Estimated by a model fitted to DFT

compound, method, remark, interfacial work of separation [J m-2]
cubic InTe (100)/tetragonal LaCuOS (001) interface, ML-predicted r2SCAN+rVV10, this method failed a lab check: work of separation, 0.95
cubic Cs (111)/cubic Au (110) interface, ML-predicted r2SCAN+rVV10, -, 1.3
Pnma PtSi(100) on Pnma Ni2Si(101), ML-predicted r2SCAN+rVV10, -, 3.28
cubic Y2C3 (110)/rhombohedral RbNdS2 (10-14) interface, ML-predicted r2SCAN+rVV10, this method failed a lab check: work of separation, 1.01
P63/mmc Ti2GaN(0001) on Cmcm Ta3N5(023), ML-predicted r2SCAN+rVV10, this method failed a lab check: work of separation, 3.65
hexagonal La (0001)/hexagonal WS2 (0001) interface, ML-predicted r2SCAN+rVV10, this method failed a lab check: work of separation, 1.23
cubic NdCd (110)/orthorhombic Ru2Si (001) interface, ML-predicted r2SCAN+rVV10, -, 3.49
monoclinic ScNbO4 (010)/orthorhombic Ca2Sn (100) interface, ML-predicted r2SCAN+rVV10, -, 1.19
hexagonal Hf (0001)/tetragonal CdSiAs2 (110) interface, ML-predicted r2SCAN+rVV10, this method failed a lab check: work of separation, 2.72
hexagonal Zr2InN (0001)/monoclinic ZrSe3 (001) interface, ML-predicted r2SCAN+rVV10, this method failed a lab check: work of separation, 2.86
La (111) bonded to RuB2 (110), ML-predicted r2SCAN+rVV10, "this method has passed no lab check, and failed one on pairs that react", 3.06
orthorhombic Sr2Nb2O7 (010)/cubic ZnSe (110) interface, ML-predicted r2SCAN+rVV10, -, 0.77
Zr(0001) on TaN-ended Ta2N(−12−11) (ε-Fe2N structure), ML-predicted r2SCAN+rVV10, "this method has passed no lab check, and failed one on pairs that react", 4.41
orthorhombic HfSi (001)/hexagonal YSi2 (10-11) interface, ML-predicted r2SCAN+rVV10, -, 2.04
tetragonal W2B (101)/orthorhombic Ru2Si (100) interface, ML-predicted r2SCAN+rVV10, -, 6.12
hexagonal Cd (0001)/trigonal BaMg2Bi2 (0001) interface, ML-predicted r2SCAN+rVV10, this method failed a lab check: work of separation, 0.79
rhombohedral ZnGeO3 (0001)/orthorhombic Ca2Si (100) interface, ML-predicted r2SCAN+rVV10, -, 2.41
SiO2 (101) [P4_12_12]/rhombohedral ZnPtF6 (12-32) interface, ML-predicted r2SCAN+rVV10, -, 1.86
rhombohedral HgIn (10-14)/hexagonal Ru (0001) interface, ML-predicted r2SCAN+rVV10, -, 2.59
CuPd(110) on Sr-ended SrSnO3(010) (orthorhombic perovskite structure), ML-predicted r2SCAN+rVV10, this method failed a lab check: a work of adhesion's change between two substrates, 1
cubic NiAl (111)/rhombohedral NaInS2 (10-11) interface, ML-predicted r2SCAN+rVV10, this method failed a lab check: work of separation, 1.25
cubic Pd (110)/tetragonal MgTa2O6 (101) interface, ML-predicted r2SCAN+rVV10, this method failed a lab check: work of separation, 1.02
W (111) [Im-3m]/trigonal CaCd2P2 (10-11) interface, ML-predicted r2SCAN+rVV10, this method failed a lab check: work of separation, 2.85
tetragonal TaAs (103)/cubic CrN (100) interface, ML-predicted r2SCAN+rVV10, this method failed a lab check: work of separation, 1.22
cubic Si (110)/cubic SrTiO3 (100) interface, ML-predicted r2SCAN+rVV10, -, 1.52
Na(110) on WO2(100) (tugarinovite structure), ML-predicted r2SCAN+rVV10, "this method has passed no lab check, and failed one on pairs that react", 1.06
cubic Co2MnGe (100)/cubic Ge (111) interface, ML-predicted r2SCAN+rVV10, this method failed a lab check: work of separation, 3.03
R-3m Sb(01-15) on P-3m1 Ge2Sb2Te5(0001), ML-predicted r2SCAN+rVV10, this method failed a lab check: work of separation, 0.24
cubic Au (100)/cubic LaMg2 (100) interface, ML-predicted r2SCAN+rVV10, -, 3.06
hexagonal Co (0001)/tetragonal Sr4P2O (101) interface, ML-predicted r2SCAN+rVV10, this method failed a lab check: work of separation, 1.71
orthorhombic MoGe2 (001)/cubic ZnSe (110) interface, ML-predicted r2SCAN+rVV10, this method failed a lab check: work of separation, 1.03
tetragonal Nb4N5 (100)/hexagonal VB2 (10-11) interface, ML-predicted r2SCAN+rVV10, -, 2.28